Learned estimates of DFT results for known or invented materials (not first-principles results)

Crystal, Functional, Remark, Result
"Zn0.125Cd0.6875Mg0.1875S/Si0.25Ge0.625Sn0.125, strained to Si0.28125Ge0.71875 (001)", ML-HSE06 + spin-orbit coupling, this method failed a lab check, hole barrier from Zn0.125Cd0.6875Mg0.1875S into Si0.25Ge0.625Sn0.125 -2.10 eV
Al0.9375Ga0.0625P/Al0.6875Ga0.3125As on GaAs0.9375Sb0.0625(001), ML-HSE06 + spin-orbit coupling, this method failed a lab check, hole barrier from Al0.9375Ga0.0625P into Al0.6875Ga0.3125As -0.46 eV
"In0.0625Ga0.9375As0.8125P0.1875/Al0.25Ga0.75As0.75Sb0.25, strained to GaSb (001)", ML-HSE06 + spin-orbit coupling, this method failed a lab check, hole barrier from In0.0625Ga0.9375As0.8125P0.1875 into Al0.25Ga0.75As0.75Sb0.25 -0.02 eV
"InAs/MgS1−xSex (x = 0.75), strained to InP (110)", ML-HSE06 + spin-orbit coupling, this method failed a lab check, hole barrier from InAs into MgS0.25Se0.75 2.11 eV
"AlxGa1−xAs (x = 0.25)/Si1−xSnx (x = 0.03125), strained to Si0.84375Ge0.15625 (110)", ML-HSE06 + spin-orbit coupling, this method failed a lab check, hole barrier from Al0.25Ga0.75As into Si0.96875Sn0.03125 0.24 eV
"Al0.0625Ga0.9375As0.5P0.375Sb0.125/Al0.375Ga0.625As0.25P0.75, strained to GaP (110)", ML-HSE06 + spin-orbit coupling, this method failed a lab check, hole barrier from Al0.0625Ga0.9375As0.5P0.375Sb0.125 into Al0.375Ga0.625As0.25P0.75 0.79 eV
"ZnSe/InxGa1−xP (x = 0.5), strained to GaAs (110)", ML-HSE06 + spin-orbit coupling, this method failed a lab check, hole barrier from ZnSe into In0.5Ga0.5P -0.47 eV
"InxGa1−xAs (x = 0.1875)/In0.5Ga0.5As0.3125P0.6875, strained to GaAs (110)", ML-HSE06 + spin-orbit coupling, this method failed a lab check, hole barrier from In0.1875Ga0.8125As into In0.5Ga0.5As0.3125P0.6875 0.31 eV